Estimated by a model fitted to DFT

ZnCr2O4 (100) [Fd-3m]/Cs2O (10-14) [R-3m] interface by ML-estimated r2SCAN+rVV10 → interface separation energy 1.63 J/m2
Ni2B (110) [I4/mcm]/V3Sb (100) [Pm-3n] interface by ML-estimated r2SCAN+rVV10 → interface separation energy 4.36 J/m2
SnSe (010) [Cmcm]/MgI2 (0001) [P-3m1] interface by ML-estimated r2SCAN+rVV10 → interface separation energy 0.23 J/m2
Im-3m Cr(100) on Cmcm InPO4(011) by ML-estimated r2SCAN+rVV10 (remark: this method failed a lab check: work of separation) → interface separation energy 1.99 J/m2
Pm-3m CsBr(100) on Fm-3m SrS(100) by ML-estimated r2SCAN+rVV10 → interface separation energy 0.29 J/m2
interface between NiAl (110) and WO2 (111) by ML-estimated r2SCAN+rVV10 (remark: this method has passed no lab check, and failed one on pairs that react) → work of interfacial separation per unit area 1.96 J/m2
Mo3Al2C (100) [P4132]/YSb (100) [Fm-3m] interface by ML-estimated r2SCAN+rVV10 → interface separation energy 2.12 J/m2
PdCu3 (100) [Pm-3m]/Zr (0001) [P63/mmc] interface by ML-estimated r2SCAN+rVV10 → interface separation energy 4.18 J/m2
Ni2Si (001) [Pnma]/TiTc (100) [Pm-3m] interface by ML-estimated r2SCAN+rVV10 → interface separation energy 4.78 J/m2
BeSe (110) [F-43m]/RbLuSe2 (10-14) [R-3m] interface by ML-estimated r2SCAN+rVV10 → interface separation energy 0.39 J/m2
SiC2N4 (111) [Pn-3m]/CdAs2 (100) [I4122] interface by ML-estimated r2SCAN+rVV10 → interface separation energy 0.99 J/m2
Ni3Sn4 (001) [C2/m]/NbO (100) [Pm-3m] interface by ML-estimated r2SCAN+rVV10 → interface separation energy 2.83 J/m2
In (001) [I4/mmm]/SrN2O6 (100) [Pa-3] interface by ML-estimated r2SCAN+rVV10 (remark: this method failed a lab check: work of separation) → interface separation energy 0.31 J/m2
PtSn (10-10) [P63/mmc]/LaRhO3 (100) [Pnma] interface by ML-estimated r2SCAN+rVV10 (remark: this method failed a lab check: work of separation) → interface separation energy 2.06 J/m2
Co2MnGe (110) [Fm-3m]/InS (010) [Pnnm] interface by ML-estimated r2SCAN+rVV10 (remark: this method failed a lab check: work of separation) → interface separation energy 1.79 J/m2
Bi2Ru2O7 (111) [Fd-3m]/NiSi2 (111) [Fm-3m] interface by ML-estimated r2SCAN+rVV10 → interface separation energy 3.17 J/m2